ML-r2SCAN+rVV10 gives Al2BaBr8 (space group P2/c, monoclinic) a Debye temperature of 123 K.

ML-r²SCAN predicts that Co2Ga2Ca3Sr2 (space group P-4, tetragonal) has a reflectance (633 nm) of 54.8 %.

ML-r2SCAN shifted to the HSE06 gap predicts that SnMnGe2O6 (space group C2/c, monoclinic) has an efficiency of an ideal solar cell 0.5 μm thick by direct absorption of 3.3 %.

ML-r2SCAN+U gives Cu8Ga4CrGe3O16 (space group P1, triclinic) a distance to the next conduction band of its spin of 0.67 eV.

ML-r2SCAN+rVV10 and r2SCAN gives SrSi2O11Se2 (space group Pna2_1, orthorhombic) a strongest infrared line of 834 cm-1.

ML-r²SCAN predicts that Al7Au3Dy (space group R-3c, rhombohedral) has a rms Fermi velocity of 7.04 ×10⁵ m/s.

ML-r2SCAN+U gives HoTlO3 (space group Pnma, orthorhombic) a hole density of states mass of 3.66 m_e.

ML-r²SCAN gives NdBi2Se4I (space group P4/mmm) a widest phonon gap of 0 cm-1.